| Compound | Symmetry | Method | C66 [GPa] |
|---|---|---|---|
| Mg2YAgSe4 | P2/m | ML-DFT (r2SCAN) | 32 |
| LaCu$_4$Si$_2$ (lanthanum copper silicide) | Cmmm, orthorhombic | ML-DFT (r2SCAN) | 68 |
| V3Mn4Pb | Pmmm | ML-DFT (r2SCAN) | 77 |
| ThCr2Si2-type Pd$_2$LaAs$_2$ | - | ML-DFT (r2SCAN) | 28 |
| NaSr2CrF8 | P21/c | ML-r²SCAN+U | 31 |
| Sr-Ga compound Sr$_6$Ga$_5$ | Immm, orthorhombic | ML-DFT (r2SCAN) | 20 |
| SrDy2O4 | Cmcm | ML-DFT (r2SCAN) | 61 |
| TiYb$_2$Si$_2$ (titanium ytterbium silicide) | P4/mbm, tetragonal | ML-DFT (r2SCAN) | 64 |